{"formula": "Al4 Ni1 Pb2 Sr1", "sg": "P4/mmm, #123", "xc": "ML-r2SCAN meta-GGA", "interband imaginary permittivity ε″ at 5 eV": 6.4}
{"formula": "Sr3V6Zn6In8Cu2Au4", "sg": "Cm", "xc": "ML-r2SCAN meta-GGA", "interband imaginary permittivity ε″ at 5 eV": 6.7}
{"formula": "AlSn2Pt4Pb", "sg": "I41/amd", "xc": "ML-r2SCAN meta-GGA", "interband imaginary permittivity ε″ at 5 eV": 7.0}
{"formula": "Au1 Bi1 La1", "sg": "F-43m, #216", "xc": "ML-r²SCAN+rVV10", "interband imaginary permittivity ε″ at 5 eV": 9}
{"formula": "Pd5 Sc3 Sn2 Ti1 Zn8", "sg": "P4/mmm, #123", "xc": "ML-r2SCAN meta-GGA", "interband imaginary permittivity ε″ at 5 eV": 8.2}
{"formula": "Ru1 Sc6 Y2", "sg": "P-3m1, #164", "xc": "ML-r2SCAN meta-GGA", "interband imaginary permittivity ε″ at 5 eV": 5.4}
{"formula": "Nb3Zn9Cu8Pd2", "sg": "P2/c", "xc": "ML-r2SCAN meta-GGA", "interband imaginary permittivity ε″ at 5 eV": 9}
{"formula": "Y21Al7Sb21Rh15", "sg": "Cmcm", "xc": "ML-r2SCAN meta-GGA", "interband imaginary permittivity ε″ at 5 eV": 9}
{"formula": "O3 Ta1", "sg": "R-3c, #167", "xc": "ML-r2SCAN meta-GGA", "interband imaginary permittivity ε″ at 5 eV": 2.1}
{"formula": "Al2 Mg1 Ni2 Zn2", "sg": "F222, #22", "xc": "ML-r2SCAN meta-GGA", "interband imaginary permittivity ε″ at 5 eV": 7.1}
{"formula": "Zr6SeN5", "sg": "C2/m", "xc": "ML-r2SCAN meta-GGA", "interband imaginary permittivity ε″ at 5 eV": 4.7}
{"formula": "Ba3 Pt2 Zn3", "sg": "Cmcm, #63", "xc": "ML-r2SCAN meta-GGA", "interband imaginary permittivity ε″ at 5 eV": 3.8}
{"formula": "Au1 Hf3 Mn2", "sg": "P4/mmm, #123", "xc": "ML-r2SCAN meta-GGA", "interband imaginary permittivity ε″ at 5 eV": 10}
{"formula": "Co3 Ga10 La9 Ni2", "sg": "Cmcm, #63", "xc": "ML-r2SCAN meta-GGA", "interband imaginary permittivity ε″ at 5 eV": 7.8}
{"formula": "C1 Ge1 Sn1 Y4", "sg": "Cmcm, #63", "xc": "ML-r2SCAN meta-GGA", "interband imaginary permittivity ε″ at 5 eV": 7.9}
{"formula": "Ca1 Cu1 Se2", "sg": "P4/nmm, #129", "xc": "ML-r²SCAN+rVV10", "interband imaginary permittivity ε″ at 5 eV": 7.0}
{"formula": "Ca1 Ni1 Sn1", "sg": "P4/nmm, #129", "xc": "ML-r2SCAN meta-GGA", "interband imaginary permittivity ε″ at 5 eV": 6.7}
{"formula": "Co1 Ga2 Ni1 Pd8", "sg": "Pmmm, #47", "xc": "ML-r2SCAN meta-GGA", "interband imaginary permittivity ε″ at 5 eV": 5.8}
{"formula": "LaInAs", "sg": "P4/nmm", "xc": "ML-r²SCAN+rVV10", "interband imaginary permittivity ε″ at 5 eV": 9}
{"formula": "B4 Fe1 Pt1", "sg": "P6/mmm, #191", "xc": "ML-r2SCAN meta-GGA", "interband imaginary permittivity ε″ at 5 eV": 9}
{"formula": "Ni1 P2 Sr4", "sg": "I4/mmm, #139", "xc": "ML-r²SCAN+rVV10", "interband imaginary permittivity ε″ at 5 eV": 5.2}
{"formula": "Hf1 Pd4 Zn1", "sg": "F-43m, #216", "xc": "ML-r2SCAN meta-GGA", "interband imaginary permittivity ε″ at 5 eV": 7.7}
{"formula": "Ag1 Bi2 Mg1 Pt2", "sg": "P-1, #2", "xc": "ML-r²SCAN+rVV10", "interband imaginary permittivity ε″ at 5 eV": 7.4}
{"formula": "Au5 Ge1 Sc6", "sg": "Cmmm, #65", "xc": "ML-r2SCAN meta-GGA", "interband imaginary permittivity ε″ at 5 eV": 9}
{"formula": "Al1 B1 S1", "sg": "Immm, #71", "xc": "ML-r²SCAN+rVV10", "interband imaginary permittivity ε″ at 5 eV": 7.9}
{"formula": "Au2 Gd3 La2 Pd15 Sr12", "sg": "P4/mmm, #123", "xc": "ML-r2SCAN meta-GGA", "interband imaginary permittivity ε″ at 5 eV": 4.9}
{"formula": "Pd6AgAu2", "sg": "C2/m", "xc": "ML-r2SCAN meta-GGA", "interband imaginary permittivity ε″ at 5 eV": 4.9}
{"formula": "Ga6 Ir7 Y4", "sg": "Im-3m, #229", "xc": "ML-r2SCAN meta-GGA", "interband imaginary permittivity ε″ at 5 eV": 9}
{"formula": "Al1 Cu1 Ir1 Zn1", "sg": "F-43m, #216", "xc": "ML-r2SCAN meta-GGA", "interband imaginary permittivity ε″ at 5 eV": 7.3}
{"formula": "Ga4 Sc3", "sg": "I4/mmm, #139", "xc": "ML-r2SCAN meta-GGA", "interband imaginary permittivity ε″ at 5 eV": 11}
{"formula": "Ag1 Ba2 Ga1 Mg6", "sg": "R-3m, #166", "xc": "ML-r2SCAN meta-GGA", "interband imaginary permittivity ε″ at 5 eV": 2.2}
{"formula": "As1 Cl2 O6", "sg": "P42/mnm, #136", "xc": "ML-r2SCAN meta-GGA", "interband imaginary permittivity ε″ at 5 eV": 1.4}